## CrTiO₂N (P1̄, #2), T = 300 K
ML-r2SCAN results
κL (isotopically pure): 19.5 W m⁻¹ K⁻¹

## Ti₂Ni₂₁B₆ (titanium nickel boride) (Fm3̄m, #225)
ML-r2SCAN results
shear modulus: 100 GPa

## O₄GdAs₄(110) surface (I4/m, #87)
ML-RPBE results
RPBE adsorption energy of CO: -0.21 eV

## Bi(0001) on Ta3N5(011) (pseudobrookite structure)
ML-r2SCAN+rVV10 with HSE06 band edges results
n-type Schottky barrier height: 0.05 eV

## amorphous Ta22Al8.4B4.8Si1.5O34.9N28.5
ML-r2SCAN+rVV10 results
remark: a learned potential made the glass
energy of formation ΔEf: -2.14 eV per atom

## NiIr₈ intermetallic (I4/mmm, #139)
ML-r2SCAN results
Drude plasma energy ħΩ_p: 5.69 eV

## anti-ThCr2Si2-type Gd₂BiO₂(101)/tetragonal KN₃(112) Schottky contact
ML-r2SCAN+rVV10 with HSE06 band edges results
remark: this method failed a lab check; 4f levels left out
n-type Schottky barrier height: 1.95 eV

## LiTb4Ni (P4/mcc), (100) surface
ML-r2SCAN results
surface energy σ: 0.91 J/m2

## ScPt₂In intermetallic (Fm3̄m, #225), In and Sc on each other's sites, charge: 0
ML-r2SCAN results
E_f (close antisite pair): 0.81 eV

## CaMnZnP₂ (calcium manganese zinc phosphide) (P2/m, #10), T = 300 K
ML-r2SCAN results
κL (isotopically pure): 5.2 W m⁻¹ K⁻¹

## Rb₃AuSi₄ (rubidium gold silicide) (Pmmn, #59)
ML-HSE06 results
ΔEf: -0.17 eV per atom

## amorphous Si₀.₅₂Al₀.₄₈O₁.₄₃₈N₀.₂₁₅
an ML model of a learned potential results
density: 2.62 g/cc

## monolayer MoSSe (S side down) on Cu3Au(111)
ML-r2SCAN+rVV10 with HSE06 band edges results
remark: this method failed a lab check
n-type Schottky barrier height: 0.39 eV

## amorphous Co58Ti11Ni16B15
ML-r2SCAN results
remark: a learned potential made the glass; the modulus is about 15% above a fully relaxed glass's
tensile modulus: 160 GPa

## Bi₁₂SnO₂₀ (bismuth tin oxide) (I23, #197), Tl_Bi center
an ML model of the study of a defect (r2SCAN, against HSE06's band edges) results
remark: further charges may be stable
defect formation energy E_f (EF at midgap, most favorable chemical potentials): 0.89 eV

## Ba₂AlRuO₆ (barium aluminum ruthenium oxide) (C2, #5), T = 300 K
ML-r2SCAN results
κL (isotopically pure): 5.7 W m⁻¹ K⁻¹